{"formula": "CaNiOsSi2", "sg": "I-4m2", "xc": "ML-DFT-r2SCAN", "cohesion energy calculated with SO coupling [eV atom⁻¹]": 5.4}
{"formula": "CuMoO4", "sg": "P2_1/c", "xc": "ML-DFT-r2SCAN", "shear wave velocity [km s⁻¹]": 2.6}
{"formula": "RhSbSe", "sg": "P2_13", "case": "neutral Se-site vacancy", "xc": "ML-r2SCAN+rVV10", "vacancy-induced Δμ_tot [μB]": 0.00}
{"formula": "Al6Ge", "sg": "Amm2", "xc": "ML-DFT-r2SCAN", "elastic stiffness C66 [GPa]": 28}